TiV2Cr (Immm) by ML-r2SCAN meta-GGA => estimated energy band gap 0.00 eV
NbYO4 (No. 15), O_i, at the defect's most favorable μ limit by ML-r2SCAN with HSE06 band edges (remark: further charges may be stable) => formation energy for EF in the middle of the band gap 2.50 eV
(10-10) Pt2SrCa2BaO8 surface (No. 147), from the bulk band edges by ML-r2SCAN meta-GGA => IP 4.04 eV
V4Be2Hf3C6 (No. 166) by ML-r2SCAN meta-GGA => shear elastic modulus 170 GPa
InDyCaBr6 (No. 11) by ML-r2SCAN+rVV10 => hole effective mass mh* 1.51 m0
BiAlxSc1−xO3 (x = 0.5)/KNbO3 heterojunction, coherently strained to (001)-oriented SrTiO3 by an ML model of a dielectric-dependent hybrid + SOC (remark: this method failed a lab check) => CBM of KNbO3 relative to BiAl0.5Sc0.5O3 -1.02 eV
CoTiZrMgGe4 (No. 6) by ML-r2SCAN, quasi-harmonic to first order => mean linear thermal expansion coefficient at room temperature from r2SCAN 12.2 10⁻⁶/K
GaAs1−xSbx (x = 0.4375)/AlAs1−xPx (x = 0.625) heterojunction, coherently strained to (110)-oriented GaAs0.875P0.125 by ML-HSE06 + SOC (remark: this method failed a lab check) => VBM of GaAs0.5625Sb0.4375 relative to AlAs0.375P0.625 1.49 eV
(0001) Sm2O2S surface (No. 164), from the bulk band edges by ML-HSE06 hybrid DFT (remark: 4f levels left out) => IP 5.95 eV
(010) TiZr4Pb5O15 surface (No. 8) by ML-r2SCAN meta-GGA => IP 5.57 eV
ErZnGa3 (Cmcm) by ML-r2SCAN meta-GGA => ħω_p 4.51 eV
BiH10CBr2N3O4 (P-1) by ML-r2SCAN+rVV10 => hole effective mass mh* 4.0 m0
Hf3Si2 on CdTe(110) by ML-r2SCAN meta-GGA => γ_int 0.88 J m⁻²
Al0.45Pb0.29Y0.26OxNy glass (N/(N+O) = 0.5) by ML-r2SCAN meta-GGA (remark: a learned potential made the glass) => total dielectric constant (electronic + ionic) 17.5
Hf2Sn4Pb6CO20 (C2/c) by ML-r2SCAN meta-GGA => static dielectric constant 49.6
Ta2O5-BaO-Al2O3-Y2O3 glass (32.5 mol% Ta2O5, 17.1 mol% Al2O3 and 13 mol% Y2O3, balance BaO) by ML-r2SCAN with HSE06's shift (remark: a learned potential made the glass; this method failed a lab check) => estimated band gap energy by the Tauc method 5.19 eV
Al3Au5 (No. 123) by ML-r2SCAN meta-GGA => E_f -0.28 eV per atom
Nb2NiHo (No. 17) by ML-r2SCAN meta-GGA (remark: 4f levels left out) => estimated energy band gap 0.00 eV
Sn2GeS3 (No. 148) by ML-HSE06 hybrid DFT => static dielectric constant 31.1
CuSeO4 (No. 63) by ML-HSE06, on the structure from r2SCAN+U => ion-clamped dielectric constant 3.46
NaSbH2Br8 (No. 2), V_Na by ML-HSE06 hybrid DFT (remark: further charges may be stable) => acceptor ionization energy (0/-1) 0.84 eV
(110) MoON surface (No. 7) by ML-RPBE => energy of adsorption of CO (GGA-RPBE) -0.74 eV
Cd5Fe3GeTe7Se3 (Cmm2) by ML-r2SCAN+rVV10 (remark: without LO-TO splitting) => ω_max(Γ) 236 1/cm
Pb(111) on TiO2(100) (rutile structure) by ML-r2SCAN+rVV10 with HSE06 band edges => Schottky barrier height for electrons 0.31 eV
VB2 on AlAs(001) by ML-r2SCAN with HSE06 band edges (remark: this method failed a lab check) => Schottky barrier height for electrons 0.83 eV
ZrO2-SiO2-La2O3 glass (31.2 mol% SiO2 and 7.5 mol% La2O3, balance ZrO2) by ML-r2SCAN with HSE06's shift (remark: a learned potential made the glass; this method failed a lab check) => estimated band gap energy by the Tauc method 5.42 eV
Pm2Zr2O7 (Pm) by ML-r2SCAN meta-GGA => κL (avg., isotopically pure, 300 K, r2SCAN-BTE) 1.75 W/m-K
(001) In2NaPSe2 surface (No. 119) by ML-r2SCAN+rVV10 => IP 3.58 eV
amorphous Si51Al30Y19 oxide by ML-r2SCAN meta-GGA (remark: a learned potential made the glass) => estimated bandgap with tail states 4.62 eV
Si0.55Zr0.45O2 glass by ML-r2SCAN+rVV10 (remark: a learned potential made the glass) => ρ 3.58 g cm⁻³
(051) AlCu3La3Si2 surface (No. 38) by ML-r2SCAN meta-GGA => surface formation energy 1.09 J m⁻²
(001) PdNiTa surface (No. 129) by ML-RPBE => Ead of S using RPBE -1.65 eV